## delafossite PtCoO2(01-12) on an orthorhombic Si2CN4(100) substrate
ML-r2SCAN+rVV10 with HSE06 band edges results
remark: this method failed a lab check
Schottky barrier height for electrons: 3.7 eV

## tetragonal Ta2Ni(110) on a cubic carbon(110) substrate, fit 2
ML-r2SCAN+rVV10 with HSE06 band edges results
remark: this method failed a lab check
Schottky barrier height for electrons: 4.3 eV

## fcc copper(111) on an orthorhombic SrCaGe(001) substrate
ML-r2SCAN+rVV10 with HSE06 band edges results
remark: this method failed a lab check
Schottky barrier height for electrons: 0.5 eV

## rock-salt gadolinium antimonide (100) on a cubic strontium titanate (100) substrate, fit 2
ML-r2SCAN+rVV10 with HSE06 band edges results
remark: this method failed a lab check; 4f levels left out
Schottky barrier height for electrons: 0.2 eV